Predictions of a model fitted to DFT for real and hypothetical materials (not calculations).

With ML-r2SCAN+rVV10 with HSE06 band edges, we obtain for As incorporated on the Se sublattice (As_{Se}) in trigonal SnSeS (No. 156) (optimal growth conditions for forming the defect) (remark: further charges may be stable) a formation energy in the +2 charge state with the Fermi level at the valence band maximum of 0.27 eV.
Calculations on interstitial Al in AlTaO4 (C2/m) (in the growth that favours it most) with ML-r2SCAN with HSE06 band edges (remark: further charges may be stable) yield a formation energy in the +2 charge state with the Fermi level at the valence band maximum of -3.97 eV.